Surrogate-model predictions

[ML-predicted HSE] baddeleyite-type hafnium(IV) oxide, niobium dopant on a hafnium site complexed with a hafnium antisite on the oxygen site: binding energy (positive if they attract) (Hf_O(+6) + Nb_Hf(+1) → Hf_O–Nb_Hf(+7)) = -0.82 eV
[ML-HSE] tetragonal germanium(IV) oxide (GeO2) (P42/mnm, No. 136), manganese interstitial migration, rutile, q=+3: migration barrier = 0.88 eV
[estimated HSE] 4H-carborundum, silicon monovacancy complexed with a phosphorus dopant on a silicon site (remark: shallow levels aren't counted): transition level below conduction band (-2/-3) = 0.35 eV
[ML-predicted HSE] diamond cubic Si (Fd-3m), Pd on Si's site next to interstitial Co (remark: shallow levels aren't counted): transition level above valence band (0/-1) = 0.89 eV
[ML-predicted HSE] monoclinic zirconium(IV) oxide (P21/c, No. 14), germanium dopant on a zirconium site complexed with an iron dopant on a zirconium site (remark: shallow levels aren't counted): transition level above valence band (-1/-2) = 3.29 eV
[ML-estimated HSE] wurtzite GaN (P63mc), As on N's site next to Na on Ga's site (remark: shallow levels aren't counted): transition level above valence band (+1/0) = 0.89 eV
[ML-predicted HSE] 2H-aluminium nitride, nitrogen self-interstitial complexed with a lithium dopant on an aluminum site: binding energy (positive if they attract) (Li_Al(0) + N_i(+2) → Li_Al–N_i(+2)) = 3.26 eV
[estimated HSE] bixbyite diindium trioxide, nitrogen dopant on an oxygen site complexed with a barium dopant on an indium site (remark: shallow levels aren't counted): transition level above valence band (+3/+2) = 1.27 eV
[ML-estimated HSE] α-aluminum(III) oxide, tin dopant on an aluminum site complexed with a gallium dopant on an aluminum site (remark: shallow levels aren't counted): transition level above valence band (+1/-1) = 5.77 eV
[ML-predicted HSE] HfZrO4 (Pc), Fe on Hf's site next to P on O's site, an ordered alloy (remark: shallow levels aren't counted): transition level above valence band (+3/+2) = 2.46 eV
[ML-predicted HSE] β-gallium sesquioxide, lithium at an interstitial site complexed with a tin dopant on a gallium site: binding energy (positive if they attract) (Fermi level at the host's own trapped hole's level) = -0.39 eV
[ML-estimated HSE] B4 zinc monoxide, titanium dopant on a zinc site complexed with an aluminum dopant on a zinc site: binding energy (positive if they attract) (Al_Zn(+1) + Ti_Zn(+2) → Al_Zn–Ti_Zn(+3)) = -0.92 eV
[ML-HSE] α-quartz SiO2 (P3221), Fe on Si's site next to interstitial Si (remark: shallow levels aren't counted): transition level above valence band (+1/0) = 5.38 eV